Estimates for ideal, clean interfaces

| Crystal | Theory | Remark | Ideal work of separation [J/m²] |
|---|---|---|---|
| IrSi(011) (Pnma)/Pd4Se(100) (P-421c) interface | surrogate r²SCAN+rVV10 | - | 3.62 |
| RbAlF4(100) (P4/mbm)/AlGaN2(110) (Pmc21) [wurtzite (10-10)] interface | surrogate r²SCAN+rVV10 | - | 1.2 |
| Cu2SnTe3(121) (Imm2)/Ti(0001) (P63/mmc) interface | surrogate r²SCAN+rVV10 | - | 2.59 |
| CuAu(101)–RhSi(001) (FeSi structure) interface | surrogate r²SCAN+rVV10 | this method has passed no lab check, and failed one on pairs that react | 2.52 |
| P63/mmc Tm(10-10) on Pnma Ni3B(011) | surrogate r²SCAN+rVV10 | - | 4.28 |
| CdAs2(110) (I4122)/LiTaO3(11-20) (R3c) interface | surrogate r²SCAN+rVV10 | - | 0.63 |
| TaSi2(0001) (P6422)/V(111) (Im-3m) interface | surrogate r²SCAN+rVV10 | - | 4.8 |
| Pm-3m Ti3AlC(100) on R-3m CaCN2(01-12) | surrogate r²SCAN+rVV10 | this method failed a lab check: work of separation | 1.04 |
| R-3 CaPtF6(01-12) on Pm-3m ScF3(110) | surrogate r²SCAN+rVV10 | - | 0.9 |
| TiGa3(001) (I4/mmm)/ZrN(100) (Fm-3m) interface | surrogate r²SCAN+rVV10 | - | 1.96 |
| Ag2F(10-10) (P-3m1)/NbBO4(100) (I41/amd) interface | surrogate r²SCAN+rVV10 | this method failed a lab check: work of separation | 1.82 |
| Ag(001)–B-terminated YB2(0001) (aluminium diboride structure) interface | surrogate r²SCAN+rVV10 | this method has passed no lab check, and failed one on pairs that react | 3.07 |
| BiSe2(100) (C2/m)/LaCuOSe(102) (P4/nmm) interface | surrogate r²SCAN+rVV10 | - | 0.74 |
| LaRh(010) (Cmcm)/NdCd(110) (Pm-3m) interface | surrogate r²SCAN+rVV10 | - | 1.5 |
| P42/mnm SnO2(100) on P-3m1 MgCl2(0001) | surrogate r²SCAN+rVV10 | - | 0.22 |
| LiC(101) (Immm)/HfSe3(001) (P21/m) interface | surrogate r²SCAN+rVV10 | - | 0.37 |
| Cr(110) (Im-3m)/NbO(110) (Pm-3m) interface | surrogate r²SCAN+rVV10 | - | 2.23 |
| LuIr2(100) (Fd-3m)/FeCo(110) (Pm-3m) interface | surrogate r²SCAN+rVV10 | - | 3.99 |
| Ti(0001) (P63/mmc)/CoSi(111) (P213) interface | surrogate r²SCAN+rVV10 | - | 5.04 |
| V3S(110) (I-42m)/MoGe2(001) (Pnma) interface | surrogate r²SCAN+rVV10 | - | 3.2 |
| Al(100) (Fm-3m)/BeO(11-20) (P63mc) interface | surrogate r²SCAN+rVV10 | this method failed a lab check: work of separation | 0.52 |
| TaN(10-11) (P-6m2)/InF3(01-12) (R-3c) interface | surrogate r²SCAN+rVV10 | this method failed a lab check: work of separation | 3.07 |
| HfW2(100) (Fd-3m)/GaP(100) (F-43m) interface | surrogate r²SCAN+rVV10 | this method failed a lab check: work of separation | 4.58 |
| HoTl(100) (Pm-3m)/Ag(111) (Fm-3m) interface | surrogate r²SCAN+rVV10 | - | 2.31 |
| Na(110) (Im-3m)/YSb(100) (Fm-3m) interface | surrogate r²SCAN+rVV10 | - | 0.65 |
| TaB(010) (Cmcm)/Ti3AlC2(0001) (P63/mmc) interface | surrogate r²SCAN+rVV10 | - | 5.38 |
| LaCuO3(01-12) (R-3c)/WSi2(110) (I4/mmm) interface | surrogate r²SCAN+rVV10 | - | 4.35 |
| CoGa3(100) (P42/mnm)/Pt(111) (Fm-3m) interface | surrogate r²SCAN+rVV10 | - | 3.77 |
| I4/mmm K2MgH4(001) on I-42d CuInSe2(101) | surrogate r²SCAN+rVV10 | - | 0.36 |
| R-3m PtTe(0001) on I-42d AgInS2(101) | surrogate r²SCAN+rVV10 | this method failed a lab check: work of separation | 0.41 |
| RhSi(100) (P213)/MoTe2(001) (P21/m) interface | surrogate r²SCAN+rVV10 | - | 0.79 |
| RuP2(010) (Pnnm)/AgGaSe2(103) (I-42d) interface | surrogate r²SCAN+rVV10 | - | 1.23 |